Estimated by a model fitted to DFT

Q: What does ML-estimated HSE06 give for Br hopping between interstitial positions in cubic boron nitride (BN) [F-43m] (zinc-blende, +1 charge state)?
A: The migration barrier is 2.55 eV.

Q: What does ML-HSE06 give for Na hopping between interstitial positions in rhombohedral lithium metatantalate (LiTaO3) [R3c] (rhombohedral, +1 charge state)?
A: The migration barrier is 1.73 eV.

Q: What does ML-r2SCAN give for diffusion of Mo-site In via Mo vacancies in cubic molybdenum (Mo) [Im-3m] (bcc)?
A: The migration barrier is 1.7 eV.

Task: estimate the ML-estimated r2SCAN result for Ta migration by the interstitial mechanism in InGaZnO4 [P2/m] (ordered crystalline, charge +2).
Answer: migration barrier 1.16 eV

Task: estimate the surrogate HSE06 result for Sc hopping between interstitial positions in cubic cadmium(II) telluride (CdTe) [F-43m] (zinc-blende, +3 charge state).
Answer: migration barrier 1.11 eV

Q: What does ML-estimated r2SCAN give for Lu migration by the interstitial mechanism in GeO2 [P42/mnm] (rutile, charge +3)?
A: The migration barrier is 1.51 eV.

Q: What does ML-r2SCAN give for Ar hopping between interstitial positions in tetragonal hafnium(IV) silicate (HfSiO4) [I41/amd] (zircon-type, -2 charge state)?
A: The migration barrier is 0.63 eV.

Q: What does ML-predicted r2SCAN give for Pd migration by the interstitial mechanism in BAs [F-43m] (zinc-blende, charge 0)?
A: The migration barrier is 1.08 eV.

Task: estimate the surrogate HSE06 result for Re migration by the interstitial mechanism in Y3Al5O12 [Ia-3d] (garnet, charge +3).
Answer: migration barrier 1.45 eV

Q: What does ML-estimated r2SCAN give for Cl hopping between interstitial positions in hexagonal moly disulfide (MoS2) [P63/mmc] (bulk 2H, +1 charge state)?
A: The migration barrier is 0.74 eV.

Q: What does ML-r2SCAN give for Fe hopping between interstitial positions in tetragonal titanium(IV) oxide (TiO2) [P42/mnm] (rutile, +4 charge state)?
A: The migration barrier is 1.5 eV.

Q: What does surrogate HSE06 give for diffusion of O-site P via O vacancies in trigonal lanthanum sesquioxide (La2O3) [P-3m1] (hexagonal, +1 charge state)?
A: The migration barrier is 1.4 eV.

Q: What does estimated r2SCAN give for Ru hopping between interstitial positions in hexagonal zinc monoxide (ZnO) [P63mc] (wurtzite, +4 charge state)?
A: The migration barrier is 1.54 eV.

Task: estimate the estimated r2SCAN result for La migration by the vacancy mechanism in GaP [F-43m] (zinc-blende, on Ga's site, paired with a vacancy of Ga, charge -3).
Answer: migration barrier 2.43 eV

Q: What does ML-estimated r2SCAN give for Mn hopping between interstitial positions in cubic zinc monoselenide (ZnSe) [F-43m] (zinc-blende, +3 charge state)?
A: The migration barrier is 0.91 eV.

Q: What does surrogate r2SCAN give for Se hopping between interstitial positions in cubic carbon (C) [Fd-3m] (diamond-cubic, neutral)?
A: The migration barrier is 5.25 eV.